Properties predicted by machine learning for known or invented materials.

monolayer WSe2 on RuO2(110) by ML-r²SCAN+rVV10 with HSE06 band edges (remark: this method failed a lab check) => Schottky barrier to the conduction band 1.63 eV